Estimates for ideal, clean interfaces

With estimated r²SCAN+rVV10, we obtain for hexagonal BaAg5(10-10) on top of hexagonal ZrB2(10-11) a work of separation of 1.92 J/m². With estimated r²SCAN+rVV10, we obtain for perovskite PrScO3(100) on top of cubic BAs(110) a work of separation of 1.7 J/m². Calculations on tetragonal CuGaSe2(110) on top of cubic K2SiF6(110) with estimated r²SCAN+rVV10 yield a work of separation of 0.26 J/m². Calculations on tetragonal CaHI(001) on top of tetragonal InGaAs2(001) [zincblende (100)] with estimated r²SCAN+rVV10 yield a work of separation of 0.34 J/m². With estimated r²SCAN+rVV10, we obtain for orthorhombic BaPd(010) on top of cubic CrN(100) (remark: this method failed a lab check: work of separation) a work of separation of 1.2 J/m². Calculations on Pd(001) deposited on TaB(101) (CrB type) with estimated r²SCAN+rVV10 (remark: this method has passed no lab check, and failed one on pairs that react) yield a work of separation of 4.22 J/m². With estimated r²SCAN+rVV10, we obtain for monoclinic Nb6C5(11-1) on top of orthorhombic CoGe2(110) a work of separation of 3.5 J/m². With estimated r²SCAN+rVV10, we obtain for cubic ScSe(100) on top of tetragonal TiH2(101) a work of separation of 0.87 J/m². Calculations on orthorhombic Cu3Sn(001) on top of antiperovskite Ti3InN(100) with estimated r²SCAN+rVV10 yield a work of separation of 2.53 J/m². Calculations on hcp Os(0001) on top of tetragonal TaO2(100) with estimated r²SCAN+rVV10 yield a work of separation of 2.35 J/m². Calculations on tetragonal CuAu(001) on top of orthorhombic Te2SO7(010) with estimated r²SCAN+rVV10 (remark: this method failed a lab check: work of separation) yield a work of separation of 0.55 J/m². With estimated r²SCAN+rVV10, we obtain for I-42m V3S(110) on Fd-3m TiW(111) [bcc (111)] a work of separation of 3.96 J/m². With estimated r²SCAN+rVV10, we obtain for rhombohedral PtTe(0001) on top of cubic YbHg(111) a work of separation of 1.59 J/m². Calculations on orthorhombic PtGe(001) on top of tetragonal CuAu(001) with estimated r²SCAN+rVV10 yield a work of separation of 2.85 J/m². With estimated r²SCAN+rVV10, we obtain for hexagonal Pt2Si3(0001) on top of hexagonal SrPd5(11-21) a work of separation of 3.4 J/m². With estimated r²SCAN+rVV10, we obtain for cubic ScPdSb(110) on top of pyrochlore Ca2Nb2O7(110) a work of separation of 0.96 J/m². With estimated r²SCAN+rVV10, we obtain for TaN(11-20) (P-62m) on top of tetragonal Ni3P(110) a work of separation of 2.22 J/m². With estimated r²SCAN+rVV10, we obtain for tetragonal Ni3P(110) on top of cubic TiCoSb(100) (remark: this method failed a lab check: work of separation) a work of separation of 2.75 J/m². Calculations on cubic Ir(111) on top of half-Heusler TaRuSb(110) with estimated r²SCAN+rVV10 (remark: this method failed a lab check: work of separation) yield a work of separation of 4.38 J/m². With estimated r²SCAN+rVV10, we obtain for tetragonal TiSb2(112) on top of hexagonal Na3Sb(0001) (remark: this method failed a lab check: work of separation) a work of separation of 0.91 J/m². With estimated r²SCAN+rVV10, we obtain for P42/mnm TaO2(101) on P-62m Pd2Si(11-21) a work of separation of 2.34 J/m². Calculations on P-3m1 TiTe2(0001) on Fm-3m PbTe(100) with estimated r²SCAN+rVV10 (remark: this method failed a lab check: work of separation) yield a work of separation of 0.37 J/m². Calculations on β-W(110) on top of cubic Laves phase YNi2(110) with estimated r²SCAN+rVV10 yield a work of separation of 4.95 J/m². Calculations on tetragonal BaTe2(101) on top of monoclinic GdNbO4(110) with estimated r²SCAN+rVV10 yield a work of separation of 0.74 J/m².